Estimates, from a fitted model

For each compound: ML-estimated enthalpy of formation from the elements [eV per atom]; ML-estimated room-temperature thermal conductivity [W/(m K)]
In2SiCl2O4 | -2.15 3.8
NbAl1.66Cu0.34 | -0.44 19
NH4AlTe2O8 | -1.34 1.2
Pt5Co | -0.04 43
BTb | -0.52 21
Re2Rb2Br2O13 | -1.03 1.1
Sc2Ga (P63/mmc) | -0.60 9
VKP2 | -0.57 5.6
LaAl0.2Ni4.8 (P6/mmm) | -0.28 29
TlOF | -1.34 3.1
LaNb3 | 0.06 12
CoSb2F8 | -2.29 0.9
BPd | -0.20 40
C2Pd2 | 0.23 26
PbTa3 (Pm-3n) | 0.02 9
V5Ce | 0.04 7.9
K4Sb6O17 | -1.81 3.8
Al3Pt7 | -0.84 17
ReTe2 | -0.13 5.5
Tc2Nd | -0.04 12
Sn3Gd5 | -0.81 1.7
MoBr5 | -0.57 1.2
In2Hf3Se9 | -1.15 1.6
Zn13Ce | -0.20 27
Ti3N4 | -1.55 7.1
Y0.8Ho0.2H1.9 | -0.76 37
Hg4La3 | -0.56 9
K2PI6 | -0.77 0.49
Pt3Bi | -0.13 6.1
YTe4Pt3 | -0.70 12
Bi2AgCl7 | -0.93 0.37
LiP3 | -0.35 9